Estimated by a model fitted to DFT

Y on Ga's site next to a vacancy of O in β-Ga2O3 in C2/m was studied in ML-predicted HSE06, where its binding energy for Y_Ga(0) + v_O(+2) → Y_Ga–v_O(+2) equals 0.21 eV.
Within ML-predicted r2SCAN, vacancy-mediated Nb diffusion in La2O3 in P-3m1 (hexagonal, on La's site, paired with a vacancy of La, charge -1) is found to have a migration enthalpy of 2.39 eV.
Within estimated HSE06, Sc on Si's site next to a vacancy of O in Si2N2O in Cmc21 is found to have a binding energy of the -1 complex of 0.76 eV.
Within estimated HSE06, one Cl atom in place of a host S atom and F at a site normally held by S on neighbouring sites in 2H-MoS2 in P63/mmc (remark: shallow levels aren't counted) is found to have a transition level above valence band (+2/+1) of 0.22 eV.
Within ML-HSE06, the nearest-neighbour configuration of substitutional C on the O site and the Sc-on-Al substitution in α-Al2O3 (remark: shallow levels aren't counted) is found to have a +2/+1 thermodynamic level (from VBM) of 2.93 eV.
Mn on Al's site next to Ta on La's site in rhombohedral perovskite LaAlO3 was studied in ML-estimated HSE06, where its binding energy of the +3 complex equals 0.01 eV.
Interstitial Fe next to an extra, interstitial Li atom in tetragonal SrTiO3 was studied in ML-HSE06, where its energy released by the reaction Fe_i(+2) + Li_i(+1) → Fe_i–Li_i(+3) equals 0.05 eV.
Within surrogate HSE06, titanium replacing a silicon atom beside beryllium substituting for silicon in 3C-SiC is found to have a binding energy for all-neutral constituents of 0.07 eV.